Surrogate-model predictions

Calculations on the O$_{\mathrm{Si}}$-Ru$_{\mathrm{Si}}$ complex in Si with ML-estimated HSE06 (remark: shallow levels aren't counted) yield an acceptor ionization energy (0/−1) of 1.07 eV.

With ML-estimated HSE06, we obtain for the Cl$_{\mathrm{Sb}}$-Te$_{\mathrm{Sb}}$ complex in GaSb a complex binding energy (energy released on pairing) for neutral defects of 0.34 eV.

With surrogate HSE06, we obtain for the F$_{\mathrm{P}}$-Cr$_{\mathrm{i}}$ complex in GaP a complex binding energy (energy released on pairing) for neutral defects of 1.33 eV.

With surrogate HSE06, we obtain for Ge migration by the vacancy mechanism in MgO (Fm-3m) (rock-salt, on Mg's site, paired with a vacancy of Mg, charge 0) a migration barrier of 2.65 eV.

With ML-estimated r²SCAN, we obtain for Fe migration by the interstitial mechanism in GeO2 (P3121) (α-quartz, charge +1) a migration barrier of 0.25 eV.

Calculations on a vacancy of Te next to interstitial Ni in ZnTe (F-43m) with ML-predicted HSE06 yield a complex binding energy (energy released on pairing) for Fermi level in the middle of the gap of 0.69 eV.

Calculations on the Re$_{\mathrm{W}}$-Y$_{\mathrm{W}}$ complex in tungstenite (WS$_{2}$) (P6$_{3}$/mmc) with ML-estimated HSE06 (remark: shallow levels aren't counted) yield an acceptor ionization energy (0/−1) of 0.24 eV.

Calculations on the Ca$_{\mathrm{In}}$-Ga$_{\mathrm{In}}$ complex in cubic In$_{2}$O$_{3}$ with surrogate HSE06 yield a complex binding energy (energy released on pairing) for Fermi level at the conduction band minimum of 0.07 eV.

With estimated HSE06, we obtain for the N$_{\mathrm{Ge}}$-K$_{\mathrm{i}}$ complex in Ge a complex binding energy (energy released on pairing) for neutral defects of 1.39 eV.

With ML-estimated HSE06, we obtain for the complex formed by Se incorporated on the N sublattice and the vanadium interstitial in h-BN (P6$_{3}$/mmc) a complex binding energy (energy released on pairing) for (Se$_{\mathrm{N}}$-vanadium$_{\mathrm{i}}$)′ formed from Se$_{\mathrm{N}}^{×}$ + vanadium$_{\mathrm{i}}$′ of 1.68 eV.

With ML-HSE06, we obtain for Fe hopping between interstitial positions in GaN (triply positive) a migration barrier of 1.74 eV.

With ML-predicted HSE06, we obtain for Ge on Y's site next to Ti on Y's site in cubic Y2O3 (Ia-3) a complex binding energy (energy released on pairing) for (Ge$_{\mathrm{Y}}$-Ti$_{\mathrm{Y}}$)$^{••}$ formed from Ge$_{\mathrm{Y}}^{•}$ + Ti$_{\mathrm{Y}}^{•}$ of 0.33 eV.

With surrogate HSE06, we obtain for the As$_{\mathrm{W}}$-Mo$_{\mathrm{W}}$ complex in 2H-WSe$_{2}$ a complex binding energy (energy released on pairing) for Fermi level in the middle of the gap of -0.1 eV.

With estimated HSE06, we obtain for Cl on N's site next to S on N's site in wurtzite AlN (P63mc) a complex binding energy (energy released on pairing) for (Cl$_{\mathrm{N}}$-S$_{\mathrm{N}}$)$^{••}$ formed from Cl$_{\mathrm{N}}^{•}$ + S$_{\mathrm{N}}^{•}$ of -0.39 eV.

Calculations on Ca on Ga's site next to Mg on Ga's site in β-Ga2O3 (C2/m) with ML-HSE06 (remark: shallow levels aren't counted) yield a double acceptor level (−1/−2) above E$_{v}$ of 1.47 eV.

Calculations on Ca on Mo's site next to Zr on Mo's site in 2H-MoS2 (P63/mmc) with surrogate HSE06 yield a complex binding energy (energy released on pairing) for (Ca$_{\mathrm{Mo}}$-Zr$_{\mathrm{Mo}}$)$^{×}$ formed from Ca$_{\mathrm{Mo}}^{×}$ + Zr$_{\mathrm{Mo}}$′′ + 2 h⁺ of 0.98 eV.

Calculations on the C$_{\mathrm{Al}}$-Sr$_{\mathrm{Al}}$ complex in α-Al$_{2}$O$_{3}$ with ML-HSE06 yield a complex binding energy (energy released on pairing) for (C$_{\mathrm{Al}}$-Sr$_{\mathrm{Al}}$)′′′ formed from C$_{\mathrm{Al}}$′′ + Sr$_{\mathrm{Al}}$′ of 0.34 eV.

With estimated r²SCAN, we obtain for Co hopping between interstitial positions in bixbyite Sc$_{2}$O$_{3}$ (doubly positive) a migration barrier of 1.47 eV.

Calculations on the Mg$_{\mathrm{Hf}}$-Fe$_{\mathrm{i}}$ complex in monoclinic HfO$_{2}$ with surrogate HSE06 yield a complex binding energy (energy released on pairing) for (Mg$_{\mathrm{Hf}}$-Fe$_{\mathrm{i}}$)′ formed from Mg$_{\mathrm{Hf}}$′′ + Fe$_{\mathrm{i}}^{•}$ of 1.23 eV.

With ML-r²SCAN, we obtain for Br hopping between interstitial positions in garnet Al$_{5}$Y$_{3}$O$_{12}$ (triply positive) a migration barrier of 1.49 eV.

With ML-predicted HSE06, we obtain for the Cl$_{\mathrm{O}}$-Sn$_{\mathrm{Zr}}$ complex in monoclinic ZrO$_{2}$ (remark: shallow levels aren't counted) a transition level (+3/+1) above E$_{v}$ of 0.43 eV.

Calculations on Va$_{\mathrm{O}}$-mediated As$_{\mathrm{O}}$ diffusion in rhombohedral TaLiO$_{3}$ (singly negative) with estimated r²SCAN yield a migration barrier of 3.92 eV.

Calculations on O on C's site next to Se on C's site in 4H-SiC (P63mc) with ML-estimated HSE06 yield a complex binding energy (energy released on pairing) for (O$_{\mathrm{C}}$-Se$_{\mathrm{C}}$)$^{×}$ formed from O$_{\mathrm{C}}^{×}$ + Se$_{\mathrm{C}}^{×}$ of 1.06 eV.

Calculations on the La$_{\mathrm{i}}$-O$_{\mathrm{i}}$ complex in hexagonal La$_{2}$O$_{3}$ with ML-predicted HSE06 yield a complex binding energy (energy released on pairing) for (La$_{\mathrm{i}}$-O$_{\mathrm{i}}$)′ formed from La$_{\mathrm{i}}^{•}$ + O$_{\mathrm{i}}$′′ of 0.84 eV.